Estimates for ideal, clean interfaces

estimated r2SCAN+rVV10 gives P-3m1 MgBe2N2(0001) on F-43m ZnSe(111)B a work of interfacial separation of 0.6 J/m². estimated r2SCAN+rVV10 predicts that the interface between AgMg(110) and CrB-type YSi(010) (remark: this method has passed no lab check, and failed one on pairs that react) has a work of separation (WoS) of 1.5 J/m². estimated r2SCAN+rVV10 predicts that ScPdSb(110) on a Mg2Ge(110) substrate has a work of interfacial separation of 2 J/m². estimated r2SCAN+rVV10 gives the interface between In(101) and TaN-terminated TaN(10−11) (tungsten carbide type) (remark: this method has passed no lab check, and failed one on pairs that react) a work of separation (WoS) of 2.1 J/m². estimated r2SCAN+rVV10 gives MgCu2(110) on a NbPd3(001) substrate a work of interfacial separation of 3.6 J/m². estimated r2SCAN+rVV10 predicts that Na(110) on MgF2(110) (rutile structure) (remark: this method failed a lab check: a work of adhesion's change between two substrates) has a work of separation (WoS) of 0.5 J/m². estimated r2SCAN+rVV10 predicts that the interface between RuAl(110) and O-terminated delafossite-type PdCoO2(0001) (remark: this method has passed no lab check, and failed one on pairs that react) has a work of separation (WoS) of 3.7 J/m². estimated r2SCAN+rVV10 predicts that Ti4O5(101) on a LaYO3(100) substrate (remark: this method failed a lab check: work of separation) has a work of interfacial separation of 2 J/m². estimated r2SCAN+rVV10 gives Pm-3m SrTiO3(100) on I-4 Cu2ZnGeTe4(001) a work of interfacial separation of 1 J/m². estimated r2SCAN+rVV10 predicts that the interface between Sr(001) and C40-type VSi2(0001) (remark: this method has passed no lab check, and failed one on pairs that react) has a work of separation (WoS) of 1.4 J/m². estimated r2SCAN+rVV10 predicts that Fm-3m NbC(100) on P212121 ZnO2H2(001) (remark: this method failed a lab check: work of separation) has a work of interfacial separation of 1 J/m². estimated r2SCAN+rVV10 predicts that GdScO3(110) on an AlAs(110) substrate has a work of interfacial separation of 1 J/m².